Surrogate-model predictions for real and hypothetical materials.

With ML-r2SCAN+rVV10 with HSE06 band edges, we obtain for Fe(110) bonded to Mg₂SiO₄(100) an electron injection barrier of 3.05 eV. Calculations on Fr3KTe2O8 (space group P-3m1) with ML-r²SCAN yield an effective mass of electrons of 0.51 m_0. Calculations on Mn on Rh's site in ZnRh2Se4 (space group Fd-3m) with ML-HSE (remark: further charges may be stable) yield a (0/+) thermodynamic transition level above the valence band edge of 0.23 eV. With ML-r2SCAN+rVV10, we obtain for H₃₅C₂₀N₉O₁₂ (space group P-1) an effective mass of electrons of 15.5 m_0. With ML-r²SCAN, we obtain for a-Al₀.₅₈Hf₀.₄₂O₁.₁₈N₀.₃₅ (remark: a learned potential made the glass) a DC dielectric constant of 14.3. Calculations on Ag₂SbCl₈ (space group C2/m) with ML-HSE yield an estimated band gap of 0.00 eV. Calculations on (Ge,Ga)O_x-inserted amorphous SiO₂/HfO₂ (inserted cations: 75% Ge, 25% Ga) with ML-r²SCAN (remark: a learned potential made the glass; this method failed a lab check; the HfO2 is largely crystalline) yield a ΔVt of -0.006 V. Calculations on Ti₂WTc (space group Fm-3m) with ML-r²SCAN yield a plasma energy ħω_p of 7.35 eV. With ML-r2SCAN+rVV10, we obtain for Bi₃YSe₄ (space group Cmmm) a compression modulus of 56 GPa. With ML-r²SCAN, we obtain for amorphous Te61Ir24Ta15 oxide (remark: a learned potential made the glass) a DC dielectric constant of 21.2. Calculations on the In₀.₁₈₇₅Ga₀.₈₁₂₅As₀.₆₂₅Sb₀.₃₇₅–SiGe (87.5% Ge) heterointerface, strained to Si (001) with ML-HSE06 + spin-orbit coupling (remark: this method failed a lab check) yield a conduction band lineup (Si₀.₁₂₅Ge₀.₈₇₅ measured from In₀.₁₈₇₅Ga₀.₈₁₂₅As₀.₆₂₅Sb₀.₃₇₅) of 0.06 eV. Calculations on the interface between Ni₂P and Ge(110) with ML-r²SCAN yield an interface energy per unit area of 0.78 J m⁻². With ML-r2SCAN+rVV10 with HSE06 band edges, we obtain for I4/mmm Gd2BiO2(103) on F-43m GaSb(110) (remark: this method failed a lab check; 4f levels left out) an electron injection barrier of 0.69 eV. Calculations on a-La₀.₇Er₀.₃O₁.₅ on a GaN substrate with ML-r2SCAN with hybrid band edges (remark: a learned potential made the glass; this method failed a lab check; 4f levels left out) yield a conduction-band offset ΔE_c (La₀.₇Er₀.₃O₁.₅ minus GaN) of 1.61 eV. With ML-r2SCAN+rVV10 with HSE06 band edges, we obtain for ZrSiSe(001) [P4/nmm] on Ba₂In₂O₅(100) [Ima2] (remark: this method failed a lab check) an electron injection barrier of 0.75 eV. With ML-r2SCAN+rVV10 with HSE06 band edges, we obtain for an O dopant on a Te site in InGeTe₃ (space group P-31m) (at the chemical potential limit most favorable to the defect) (remark: further charges may be stable) a defect formation energy at mid-gap of 1.59 eV.